Machine-learning estimates, not calculations

1. beta-Ga2O3 (C2/m), Mn on Ga's site next to interstitial C: ML-estimated DFT-HSE06 (remark: shallow levels aren't counted) donor level (+/0) below E_c 1.58 eV
2. HfZrO4 (Pc, monoclinic), nearest-neighbor V_{Hf}–F_{i} pair, alloy with ordered site occupancy: ML-DFT-HSE06 E_bind ((V_{Hf}–F_{i})′′′′′ from V_{Hf}′′′′ + F_{i}′, positive = bound) 0.33 eV
3. Si-I, nearest-neighbor Cr_{Si}–N_{i} pair: ML-estimated DFT-HSE06 E_bind ((Cr_{Si}–N_{i})^× from Cr_{Si}^× + N_{i}^×, positive = bound) 1.11 eV
4. monoclinic HfO2, nearest-neighbor Be_{Hf}–Lu_{Hf} pair: ML-DFT-HSE06 E_bind ((Be_{Hf}–Lu_{Hf})′ from Be_{Hf}^× + Lu_{Hf}′, positive = bound) 0.8 eV